Formula  Case  Theory  Remark  Formation energy with the Fermi level at midgap [eV]
9R perovskite barium metasilicate  potassium substitutional on barium (K_Ba), at the defect's most favorable μ limit  ML-r2SCAN with HSE06 band edges  further charges may be stable  -0.9